Calculated results with some random noise added

monoclinic HfO2, one F atom in an interstitial position next to one Lu atom in place of a host Hf atom by approximate HSE06 (remark: Lu_Hf–F_i can rearrange into a lower defect; F_i can rearrange into a lower defect) → binding energy of the complex formed via Lu_Hf(-1) + F_i(-1) → Lu_Hf–F_i(-2) -0.44 eV